Compound  Functional  Remark  Adhesion energy Wad (capped at twice the metal's surface energy) [J/m^2]
Mg(0001) on LaScO3(001) (orthorhombic perovskite structure)  ML-r2SCAN+rVV10  this method failed a lab check  1.02